{"compound": "glassy Ta0.37Ti0.29Ge0.21Zr0.13O2.185", "method": "ML-r2SCAN with HSE06's shift", "remark": "a learned potential made the glass; this method failed a lab check", "predicted Tauc gap [eV]": 4.44}
{"compound": "glassy Si0.47Ti0.41Ta0.12O2.06", "method": "ML-r2SCAN with HSE06's shift", "remark": "a learned potential made the glass; this method failed a lab check", "predicted Tauc gap [eV]": 4.52}
{"compound": "amorphous H oxynitride with 64% N", "method": "ML-r2SCAN with HSE06's shift", "remark": "a learned potential made the glass; this method failed a lab check", "predicted Tauc gap [eV]": 5.16}
{"compound": "amorphous Al38Na30Si20Mg12 oxide", "method": "ML-r2SCAN with HSE06's shift", "remark": "a learned potential made the glass; this method failed a lab check", "predicted Tauc gap [eV]": 5.28}
{"compound": "glassy B0.79Ti0.21OxNy (N/(N+O) = 0.54)", "method": "ML-r2SCAN with HSE06's shift", "remark": "a learned potential made the glass; this method failed a lab check", "predicted Tauc gap [eV]": 3.45}
{"compound": "amorphous In56Zr24W20 oxide", "method": "ML-r2SCAN with HSE06's shift", "remark": "a learned potential made the glass; this method failed a lab check", "predicted Tauc gap [eV]": 3.78}
{"compound": "amorphous Si78La17Al5 oxide", "method": "ML-r2SCAN with HSE06's shift", "remark": "a learned potential made the glass; this method failed a lab check", "predicted Tauc gap [eV]": 6.60}
{"compound": "glassy Te0.52La0.27Si0.14Ta0.07O1.9", "method": "ML-r2SCAN with HSE06's shift", "remark": "a learned potential made the glass; this method failed a lab check", "predicted Tauc gap [eV]": 3.91}
{"compound": "glassy Zn0.57Ge0.31Sn0.06W0.06O1.49", "method": "ML-r2SCAN with HSE06's shift", "remark": "a learned potential made the glass; this method failed a lab check", "predicted Tauc gap [eV]": 3.35}
{"compound": "glassy Hf0.73Lu0.2Te0.07OxNy (N/(N+O) = 0.5)", "method": "ML-r2SCAN with HSE06's shift", "remark": "a learned potential made the glass; this method failed a lab check", "predicted Tauc gap [eV]": 3.13}
{"compound": "amorphous W75Mg25 oxynitride with 39% N", "method": "ML-r2SCAN with HSE06's shift", "remark": "a learned potential made the glass; this method failed a lab check", "predicted Tauc gap [eV]": 3.20}
{"compound": "amorphous Si51Al23B16Ca10 oxynitride with 63% N", "method": "ML-r2SCAN with HSE06's shift", "remark": "a learned potential made the glass; this method failed a lab check", "predicted Tauc gap [eV]": 4.81}